Estimated by a model fitted to DFT

Calculations on ScPt3(100) on Ti3B4(001) with surrogate r2SCAN+rVV10 yield a W_sep of 4.4 J/m^2.
With surrogate r2SCAN+rVV10, we obtain for HgIn(01-12) on Gd2BiO2(101) a W_sep of 0.8 J/m^2.
With surrogate r2SCAN+rVV10, we obtain for Nb(100) on Co2AlSi2(0001) a W_sep of 4.42 J/m^2.
Calculations on Ta2Si(211) on TaNi2(001) with surrogate r2SCAN+rVV10 yield a W_sep of 4.78 J/m^2.
With surrogate r2SCAN+rVV10, we obtain for TiSi2(001) (Fddd) on CaMg2As2(10-11) (remark: this method failed a lab check: work of separation) a W_sep of 1.16 J/m^2.
Calculations on BaZrN2(001) on cubic GeTe(100) with surrogate r2SCAN+rVV10 yield a W_sep of 0.69 J/m^2.
With surrogate r2SCAN+rVV10, we obtain for CoSi(111) on Cs(110) a W_sep of 1.32 J/m^2.
Calculations on NbGe2(0001) on ZrB2(0001) with surrogate r2SCAN+rVV10 yield a W_sep of 4.42 J/m^2.
Calculations on Rh(001) deposited on LaInO3(010) with surrogate r2SCAN+rVV10 (remark: this method failed a lab check: a work of adhesion's change between two substrates) yield a W_sep of 2.41 J/m^2.
With surrogate r2SCAN+rVV10, we obtain for CoSn2(100) on Si2N2O(110) (remark: this method failed a lab check: work of separation) a W_sep of 1.19 J/m^2.
With surrogate r2SCAN+rVV10, we obtain for WSe2(0001) on Mg3Nb6O11(0001) a W_sep of 0.84 J/m^2.
Calculations on TiC(100) on CsICl2(10-11) with surrogate r2SCAN+rVV10 (remark: this method failed a lab check: work of separation) yield a W_sep of 0.72 J/m^2.
With surrogate r2SCAN+rVV10, we obtain for LaScO3(111) on LaBr3(10-10) a W_sep of 0.5 J/m^2.
With surrogate r2SCAN+rVV10, we obtain for CoGa3(001) on Cu(111) a W_sep of 2.85 J/m^2.
Calculations on P213 RhSi(100) on P4/nmm TmOI(001) with surrogate r2SCAN+rVV10 (remark: this method failed a lab check: work of separation) yield a W_sep of 0.44 J/m^2.
Calculations on P213 PdGa(110) on Fm-3m NaCl(110) with surrogate r2SCAN+rVV10 (remark: this method failed a lab check: work of separation) yield a W_sep of 0.47 J/m^2.
Calculations on PdSi(011) on Au(111) with surrogate r2SCAN+rVV10 yield a W_sep of 2.44 J/m^2.
Calculations on Sn(110) on SrTl(110) with surrogate r2SCAN+rVV10 yield a W_sep of 1.48 J/m^2.
With surrogate r2SCAN+rVV10, we obtain for La3TaO7(110) on hexagonal ZnS(0001)A a W_sep of 1.54 J/m^2.
Calculations on Ag(100) on NbP(001) with surrogate r2SCAN+rVV10 yield a W_sep of 2.74 J/m^2.
Calculations on NdSe(100) on ZrSi(010) with surrogate r2SCAN+rVV10 yield a W_sep of 1.43 J/m^2.
Calculations on Ta(110) on BaBr2(001) with surrogate r2SCAN+rVV10 (remark: this method failed a lab check: work of separation) yield a W_sep of 0.69 J/m^2.
With surrogate r2SCAN+rVV10, we obtain for Hf2S(0001) on ZrSi(001) a W_sep of 3.27 J/m^2.
Calculations on Nb(111) on TaN(10-11) (P-62m) with surrogate r2SCAN+rVV10 yield a W_sep of 3.83 J/m^2.